Neural-network predictions for materials that may not exist (not first-principles results)

compound, space group, method, result
GaN(0001) contacted by Sc3CoC4, -, ML-DFT (r2SCAN), interface energy E_int 0.0 J m⁻²
Dy3Sc2Ga3O12, "I41/acd, no. 142", ML-r2SCAN+U and HSE06, high-frequency dielectric constant 3.7